Estimated by a model fitted to DFT

Calculations on V_Ti-mediated B_Ti diffusion in orthorhombic TiSi₂ (space group Fddd) (C54) with ML-r2SCAN yield a migration barrier of 3.57 eV.
Calculations on the complex formed by F incorporated on the O sublattice and Lu incorporated on the La sublattice in A-type La₂O₃ with surrogate HSE06 yield a binding energy (positive if they attract) (Fermi level at the conduction band's bottom) of 0.02 eV.
With ML-HSE06, we obtain for the complex formed by F incorporated on the As sublattice and N incorporated on the As sublattice in ZB GaAs (remark: shallow levels aren't counted) a transition level above valence band (0/-2) of 1.31 eV.
With estimated HSE06, we obtain for Cd on Ga's site next to Na on Ga's site in wurtzite GaN (space group P63mc) (remark: shallow levels aren't counted) a transition level above valence band (-2/-3) of 1.93 eV.
With surrogate HSE06, we obtain for the complex formed by Be incorporated on the Sc sublattice and S incorporated on the O sublattice in cubic Sc₂O₃ a binding energy (positive if they attract) (Be_Sc(-1) + S_O(+2) → Be_Sc–S_O(+1)) of 2.39 eV.
Calculations on the complex formed by As incorporated on the O sublattice and Li incorporated on the Zn sublattice in wurtzite ZnO with ML-predicted HSE06 yield a binding energy (positive if they attract) (between neutral defects) of 1.96 eV.
Calculations on the complex formed by Si incorporated on the Zn sublattice and Sn incorporated on the Ga sublattice in monoclinic InGaZnO₄ (space group P2/m) (alloy with ordered site occupancy) with ML-estimated HSE06 yield a binding energy (positive if they attract) (Si_Zn(+2) + Sn_Ga(+1) → Si_Zn–Sn_Ga(+3)) of -0.67 eV.
With ML-predicted r2SCAN, we obtain for V_C-mediated Co_C diffusion in hexagonal SiC (space group P6₃mc) (4H, neutral) a migration barrier of 4.51 eV.